Rough figures, taken from calculations and perturbed at random

m-hafnium dioxide, Vac_Hf–F_O complex; approximate HSE06 (remark: v_Hf(-4) may not be converged); binding energy (positive if they attract) (F_O(+1) + v_Hf(-4) → F_O–v_Hf(-3)): 2.02 eV